Estimates, from a fitted model

# ML-estimated volume per atom [Å³]; ML-estimated maximum zone-centre phonon frequency [cm⁻¹]; ML-estimated bulk modulus [GPa]
Ce0.23Sm0.77O1.75: 14.84 629 142
Rb2Cr2CuPbO6: 15.74 724 63
Cu3PdH10N2Cl2O: 10.62 2691 31.4
Ba3(NiAs2)2: 26.0 242 49.5
Mn2N3Cl2O15: 14.91 1648 18.4
K2TeF4O2: 16.18 832 21.9
HfAgHg2: 19.76 147 106
SrRh2O4: 11.59 609 174
DyHfGe: 22.3 203 92
Cl3LiNO3Pr [P2_1/c, #14]: 17.66 1244 32.9
Tl6C7INF2: 21.7 1815 25.1
CuVO5H3: 9.94 2721 43.1
LiAg2P2: 17.73 471 63
Li2Tl2H5S2NO5: 13.23 2647 21.5
LiBi3(BrO2)2: 18.70 596 49.6
Ba7H12Cl2: 19.87 1045 30.6
SnCe2PbS5: 24.8 303 56
NbH5Ti5BrNO4: 10.41 1539 102
Li2Co2S3O9: 12.33 1109 42.2
Mg2EuSi2: 22.1 342 53
MgCuNiTi3O9: 10.14 759 174
Cs3Cu12H12I: 15.44 1408 28.4
MnH12C6Se2Br2: 12.72 2780 13.0
Gd3NbSe2O4F2: 15.96 685 102
Rb0.8Cs0.2YP4O12: 14.28 1239 43.1
V2H4SNF [P-1, #2]: 10.12 2329 42.7
ErC4PO9 [P2/c, #13]: 15.69 1963 32.8
SbBrO: 22.5 554 25.0
CaMg1.8Sn0.2: 28.3 263 33.6
RbLiMoH2O5: 14.13 2093 23.5
CoH8WC2N2O4: 9.43 3099 31.2
AuO18Br10F5: 16.96 945 15.1